Estimates from a network trained on simulations for materials that may not exist (not calculations).

cubic CeMg6S8 [#225], temperature: 300 K by ML-r2SCAN -> lattice thermal conductivity 3.2 W/(m K)
orthorhombic RaB5O7F3 [#36], temperature: 300 K by ML-r2SCAN -> lattice thermal conductivity 1.4 W/(m K)
Cd3Si4HgS12 [C2221], at 300 K by ML-r2SCAN+rVV10 -> lattice thermal conductivity 1.1 W/(m K)
rhombohedral Sn3ScF15 [#167], temperature: 300 K by ML-r2SCAN -> lattice thermal conductivity 2.5 W/(m K)
monoclinic MnSb3PS2F6 [#10], temperature: 300 K by ML-r2SCAN+rVV10 -> lattice thermal conductivity 1.2 W/(m K)
hexagonal lanthanum(III) tungstate [#182], temperature: 300 K by ML-r2SCAN -> lattice thermal conductivity 1.2 W/(m K)
orthorhombic TmKSiS4 [#19], temperature: 300 K by ML-r2SCAN+rVV10 -> lattice thermal conductivity 1.1 W/(m K)
Sr8In4Co3O18 [Pmmm], at 300 K by ML-r2SCAN+U -> lattice thermal conductivity 2.5 W/(m K)
tetragonal BaRhBO3F2 [#119], temperature: 300 K by ML-r2SCAN -> lattice thermal conductivity 2.8 W/(m K)
hexagonal CdBaAsH [#186], temperature: 300 K by ML-r2SCAN -> lattice thermal conductivity 4 W/(m K)
trigonal NdSbSiO6 [#149], temperature: 300 K by ML-r2SCAN -> lattice thermal conductivity 11 W/(m K)
orthorhombic La3NO3 [#62], temperature: 300 K by ML-r2SCAN -> lattice thermal conductivity 3.0 W/(m K)